Estimates, from a fitted model

For each compound: ML-estimated band gap energy [electronvolts]; ML-estimated shear modulus μ [GPa]
SnSbSe3, 0.91 16.9
KAg2BiS3, 1.55 13.0
TaP0.5N0.5O, 1.29 112
Li2.49Al2.51SO6, 6.80 45.9
La3CrFeS7, 1.03 30.5
Ba4.8Pb1.2Ga2SnSe11, 1.91 18.6
BiCl0.99Br0.01O, 3.35 29.1
Rb2BaTa2S11, 2.21 12.3